However they are worded, all statements below give machine-learned estimates of the named method's results, not calculations or measurements. Some random noise has been added.

For the pairing energy (neutral defects, energy released on pairing) for an antimony-on-oxygen substitution next to a vanadium interstitial defect in zirconium silicate (ZrSiO₄) (No. 141), the ML-predicted HSE06 hybrid DFT value is 3.8 eV.
In ML-predicted HSE06 hybrid DFT, the binding energy for neutral defects (positive = bound) associated with a Nb atom occupying a Ga lattice site paired with a P atom occupying an As lattice site ($\mathrm{Nb_{Ga}}$–$\mathrm{P_{As}}$) in CuAu-I ordered InGaAs$_{2}$ (an ordered alloy) is 0.3 eV.
Using ML-predicted HSE06 hybrid DFT, we find that the total complex binding energy (summed formation energies of the neutral constituents minus that of the neutral cluster) for the vacancy-dopant cluster SnGeV in elemental silicon (Si) is about 1.5 eV.
For reference, the ML-predicted HSE06 hybrid DFT binding energy (positive if they attract) (between neutral defects) for the Pt-Pt pair (Pt_{Si}–Ptᵢ) in 3C-SiC is 3.30 eV.
Within ML-predicted r²SCAN+rVV10, the relaxed work of separation (impurity left on the energetically preferred surface) for the niobium(110)/molybdenum dioxide (010) junction incorporating 2.5 sulfur atoms per square nanometre (remark: this method has passed no lab check, and failed one on pairs that react) comes to 2.3 J m⁻².
Density functional theory with ML-predicted r2SCAN meta-GGA puts the segregation energy (energy change on moving the dopant from inside the semiconductor to its most stable interface site) for one gallium atom in place of a host Si atom at the buried interface of copper disulfide-covered silicon(001) (remark: an idealized interface) at -0.9 eV.
Within the ML-predicted r2SCAN meta-GGA approximation, the segregation energy (negative when the best interface site is more stable than a site inside the semiconductor) for a single titanium interstitial sitting between the gallium film and the silicon(110) surface (remark: an idealized interface) takes the value -2.44 eV.
Note on As on Ge's site next to Fe on Ge's site in zinc-blende SiGe (F-43m, an ordered alloy): binding energy of the complex for neutral defects (> 0 is attractive) with ML-predicted HSE06 hybrid DFT is 1.5 eV.
For aluminum(001) deposited over 1/3 ML of hydrogen on Ti-terminated titanium diboride (0001) (remark: not checked against measurements), we find the ML-predicted r2SCAN meta-GGA relaxed separation energy per unit area to be 3.2 J m⁻².
When the antimony–titanium complex (Sb_S–Ti_i) in molybdenite (MoS2) (#194) is treated with ML-predicted HSE06 hybrid DFT, the binding energy (positive if they attract) (between neutral defects) is 0.9 eV.
We report the ML-predicted HSE06 hybrid DFT pair binding energy (isolated defects minus complex) for neutral defects for a Ga-for-Sn substitution paired with the Cl interstitial in cassiterite (SnO2) as 2.15 eV.
